Estimates from a network trained on simulations for materials that may not exist (not simulated directly)

ML-DFT (r2SCAN) run on ordered CsSr0.5Ca0.5InS3(40-1) (space group C2/c) finished: surface energy = 0.4 J/m²
ML-r2SCAN+rVV10 with HSE06 band edges run on Cs(111) [Im-3m]/BaAgSb(0001) [P63/mmc] (remark: this method failed a lab check) finished: electron barrier = 0.4 eV
ML-HSE06 + SOC run on In0.375Ga0.625As0.125Sb0.875/In0.1875Al0.8125As0.25Sb0.75 heterostructure, (001) orientation, at the in-plane lattice constant of In0.875Al0.125As (remark: this method failed a lab check) finished: electron barrier from the first layer into the second = 0.6 eV
ML-r2SCAN+U run on Na2NiFeF7 (space group Imma) (remark: without LO-TO splitting) finished: top optical phonon = 587 cm⁻¹